Estimated by a model fitted to DFT

estimated r²SCAN+rVV10 predicts that F-43m YNiSb(110) on R-3m RbSmS2(10-14) has a work of separation of 0.99 J/m2.